Estimated by a model fitted to DFT

[surrogate hybrid DFT (HSE06)] HfO2 in Pca21, Nb on Hf's site next to Sr on Hf's site: pair binding energy (neutral pair from neutral constituents, positive means attraction) = 2.98 eV
[ML-predicted hybrid DFT (HSE06)] diamond cubic Si in Fd-3m, In on Si's site next to interstitial N: pair binding energy (neutral pair from neutral constituents, positive means attraction) = 1.45 eV